Surrogate-model predictions

compound & symmetry & system & functional & remark & result \\
\hline
rutile GeO2 & - & Ba on Ge's site next to Cl on O's site & estimated HSE06 & - & pair binding energy at total charge +2 0.62 eV \\
diamond cubic Si & Fd-3m & extra, interstitial N atom next to a Si_i interstitial & ML-estimated HSE06 & shallow levels aren't counted & energy of the +1/-1 transition above the valence band top 1.09 eV \\
α-Al2O3 & - & F_O substitution paired with lithium replacing an aluminum atom & ML-HSE06 & - & binding energy for E_F pinned at the valence band's top 0.12 eV \\
4H-SiC & - & O substituting for C paired with a Cr atom at an interstitial site & ML-HSE06 & - & binding energy with pair and constituents neutral 1.84 eV \\
monoclinic HfO2 & - & nearest-neighbour configuration of a single N interstitial and substitutional In on the Hf site & estimated HSE06 & shallow levels aren't counted & 0/-2 ionization level above the VBM 2.89 eV \\
α-quartz SiO2 & - & complex of lithium substituting for silicon and interstitial potassium & estimated HSE06 & shallow levels aren't counted & +1/0 charge-state transition energy above the VBM 1.19 eV \\
CdTe & F-43m & Ge(Cd) diffusing via V(Cd) carrying total charge 0, zinc-blende & ML-predicted HSE06 & - & migration energy 1.79 eV \\
ZnTe & F-43m & nearest-neighbor pair of La on the Zn site and F in place of one Te atom & ML-HSE06 & shallow levels aren't counted & transition level above valence band (0/-1) 2.22 eV \\
orthorhombic Si2N2O & - & Mn substituting for Si paired with a vacant O site & ML-estimated HSE06 & - & complex binding energy for total charge -2 1.29 eV \\
β-Ga2O3 & C2/m & Zr occupying one Ga site in the first coordination shell of one Cr atom in an interstitial position & ML-estimated HSE06 & shallow levels aren't counted & +2/+1 level below the conduction band minimum 0.9 eV \\
alpha-GaN & - & nearest-neighbor pair of substitutional Zn on the Ga sublattice and a Cu_Ga substitution & estimated HSE06 & - & fixed-charge binding energy for Cu_Ga(0) + Zn_Ga(-1) → Cu_Ga–Zn_Ga(-1) 0.19 eV \\
bulk hexagonal BN & - & Zn on the B sublattice and the Zr_B substitutional defect side by side & ML-HSE06 & - & binding energy of the complex formed via Zn_B(-1) + Zr_B(-1) → Zn_B–Zr_B(-2) -0.1 eV \\
bixbyite In2O3 & Ia-3 & single Be atom replacing In in the first coordination shell of a single Ti atom replacing In & ML-predicted HSE06 & - & binding energy with pair and constituents neutral 1.94 eV \\
tetragonal SrTiO3 & - & Li_Sr-Cl_i pair & ML-HSE06 & - & pair binding energy at total charge -2 0.43 eV \\
baddeleyite (ZrO2) & - & 1NN complex of the Ba_Zr substitutional defect with La at a site normally held by Zr & estimated HSE06 & - & complex binding energy, Ba_Zr(-2) + La_Zr(-1) → Ba_Zr–La_Zr(-3) -0.09 eV \\
fluorite CaF2 & - & S_F-Sr_Ca complex & estimated HSE06 & shallow levels aren't counted & location of ε(+3/+1) above the valence band edge 2.43 eV \\
rhombohedral LaAlO3 & - & interstitial Pd [+2] & surrogate r2SCAN & - & rate-limiting migration barrier 2.59 eV \\
zinc-blende AlAs & - & 1NN complex of the N interstitial with an extra N atom between lattice sites & ML-estimated HSE06 & - & Fermi-level-dependent binding energy at mid-gap 1.76 eV \\
rutile (TiO2) & - & W on the Ti sublattice and an extra Be atom between lattice sites on neighbouring sites & ML-HSE06 & - & binding energy (positive if they attract) (W_Ti(+1) + Be_i(+1) → W_Ti–Be_i(+2)) 0.15 eV \\
zinc-blende GaAs & - & Al_Ga-Si_As complex & ML-estimated HSE06 & shallow levels aren't counted & (0/-1) level measured from the valence band maximum 0.01 eV \\
wurtzite AlN & - & tellurium on the nitrogen site next to a hydrogen atom at an interstitial site & estimated HSE06 & shallow levels aren't counted & transition level above valence band (+2/0) 2.67 eV \\
hexagonal La2O3 & - & C_La-P_La complex & ML-estimated HSE06 & - & binding energy (positive if they attract) (C_La(+3) + P_La(+2) → C_La–P_La(+5)) 0.7 eV \\
β-Si3N4 & - & 1NN complex of the C_N substitutional defect with substitutional Cd on the Si site & ML-HSE06 & - & binding energy of the pair in charge state -1 1.57 eV \\
WSe2 & P63/mmc & F migration by the interstitial mechanism, bulk 2H, charge +1 & ML-estimated HSE06 & - & kinetic barrier to long-range diffusion 1.71 eV \\